# A fitted model's guesses

Au(100)/MgF2(100) / ML-r²SCAN+rVV10 with HSE06 band edges (remark: this method failed a lab check) / electron barrier: 2.95 eV
TiAl3(001)/AlInP2(001) [zincblende (100)] / ML-r²SCAN+rVV10 with HSE06 band edges (remark: this method failed a lab check) / electron barrier: 1.11 eV
NbPd2(10-10) (P6/mmm)/GdAlO3(110) / ML-r²SCAN+rVV10 with HSE06 band edges (remark: this method failed a lab check; 4f levels left out) / electron barrier: 2.67 eV
Ag(111)/KLaO2(10-14), lattice match 2 / ML-r²SCAN+rVV10 with HSE06 band edges (remark: this method failed a lab check) / electron barrier: 2.81 eV
C2/m CoGe(001) on P4mm PbTiO3(100) / ML-r²SCAN+rVV10 with HSE06 band edges (remark: this method failed a lab check) / electron barrier: 0.70 eV
RuAl(100)/Cu2O(110) / ML-r²SCAN+rVV10 with HSE06 band edges (remark: this method failed a lab check) / electron barrier: 0.81 eV
Fd-3m ZrMo2(110) on P31c Si3N4(10-10) / ML-r²SCAN+rVV10 with HSE06 band edges (remark: this method failed a lab check) / electron barrier: 3.58 eV
TiGa3(112)/CaF2(110) / ML-r²SCAN+rVV10 with HSE06 band edges (remark: this method failed a lab check) / electron barrier: 3.00 eV
YSi(111)/CaZnTe2(001) (P-4m2) [zincblende (100)] / ML-r²SCAN+rVV10 with HSE06 band edges (remark: this method failed a lab check) / electron barrier: 0.66 eV
C2/m TaTe2(20-1) on I4/mmm SnF4(001) / ML-r²SCAN+rVV10 with HSE06 band edges (remark: this method failed a lab check) / electron barrier: 0.04 eV
Fm-3m Ir(111) on F-43m CdS(110) / ML-r²SCAN+rVV10 with HSE06 band edges (remark: this method failed a lab check) / electron barrier: -0.02 eV
CoAl(110)/YAlO3(001), lattice match 3 / ML-r²SCAN+rVV10 with HSE06 band edges (remark: this method failed a lab check) / electron barrier: 3.30 eV
Ir2P(110)/AlInN2(010) [wurtzite (10-10)] / ML-r²SCAN+rVV10 with HSE06 band edges (remark: this method failed a lab check) / electron barrier: 0.75 eV
HfSiS(001)/BaMg2Bi2(0001) / ML-r²SCAN+rVV10 with HSE06 band edges (remark: this method failed a lab check) / electron barrier: 1.09 eV
TiSe2(0001)/La4O4Se3(110) / ML-r²SCAN+rVV10 with HSE06 band edges (remark: this method failed a lab check) / electron barrier: 1.94 eV
TiC(100)/KErTe2(10-11) / ML-r²SCAN+rVV10 with HSE06 band edges (remark: this method failed a lab check; 4f levels left out) / electron barrier: 1.02 eV
Mg(10-11)/InBO3(10-11) / ML-r²SCAN+rVV10 with HSE06 band edges (remark: this method failed a lab check) / electron barrier: 0.38 eV
P213 CoSi(100) on F-43m BeSe(100) / ML-r²SCAN+rVV10 with HSE06 band edges (remark: this method failed a lab check) / electron barrier: 2.00 eV
Ta2AlC(0001)/Sr3BiN(110) / ML-r²SCAN+rVV10 with HSE06 band edges (remark: this method failed a lab check) / electron barrier: 0.72 eV
V2AlC(0001)/CdSnP2(110) / ML-r²SCAN+rVV10 with HSE06 band edges (remark: this method failed a lab check) / electron barrier: 0.23 eV
ZrRu(110)/Cu3NbS4(110) / ML-r²SCAN+rVV10 with HSE06 band edges (remark: this method failed a lab check) / electron barrier: 0.74 eV
TaAs2(10-1)/SrZnO2(001) / ML-r²SCAN+rVV10 with HSE06 band edges (remark: this method failed a lab check) / electron barrier: 0.75 eV
InBi(102)/Ag2O3(010) / ML-r²SCAN+rVV10 with HSE06 band edges (remark: this method failed a lab check) / electron barrier: 0.13 eV
Pt(110)/CuGaO2(01-12) / ML-r²SCAN+rVV10 with HSE06 band edges (remark: this method failed a lab check) / electron barrier: 1.24 eV